Surrogate-model predictions for known or invented materials:

| Formula | Symmetry | Theory | Result |
|---|---|---|---|
| YBa2SbO6(10-1) | P2_1/c, no. 14 | ML-RPBE | ΔE_N (RPBE) 1.52 eV |
| Li31CuSi16N32 | I-42m, no. 121 | ML-HSE06 hybrid DFT | predicted energy gap 4.14 eV |